compound; symmetry; functional; shear modulus G [GPa]
C6H3ClF3NO; P21/c; ML-r2SCAN+rVV10; 6.2
orthorhombic Rh2Pt3Mn3TiHf3; Pmm2, no. 25; ML-r2SCAN meta-GGA; 62
orthorhombic Ru2HfC3; Immm, no. 71; ML-DFT (PBEsol); 146
rhombohedral Sc6ZnSi9HC; R3m, no. 160; ML-r2SCAN meta-GGA; 70
cubic AuIrSr3; Fm-3m, no. 225; ML-r2SCAN meta-GGA; 16.3
rhombohedral Ni6Ga6V5Nb3; R-3m, no. 166; ML-r2SCAN meta-GGA; 90
orthorhombic Ti5Sr4N2O20; Pmn21, no. 31; ML-r2SCAN+U; 38.8
tetragonal Rh10Ru3Co3Al6Y2; P4/mmm, no. 123; ML-r2SCAN meta-GGA; 92
NiGa3O6; P1; ML-r2SCAN meta-GGA; 94
tetragonal Bi6W6La2Ba2C3I; P4/mmm, no. 123; ML-r2SCAN meta-GGA; 30.3
Mg6Pd5Cu; Immm; ML-r2SCAN meta-GGA; 34.0
tetragonal Bi3Sn2Cu5Ba3Sb7; P4/nmm, no. 129; ML-r2SCAN meta-GGA; 22.4
triclinic ZrGd2SiP2Se12; P-1, no. 2; ML-r2SCAN+rVV10; 12.4
monoclinic Ni5Mg; Cm, no. 8; ML-r2SCAN meta-GGA; 76
monoclinic Ag8Cs16AsP7; P21/c, no. 14; ML-r2SCAN+rVV10; 8.1
SrMo2O7; C2; ML-r2SCAN meta-GGA; 14.9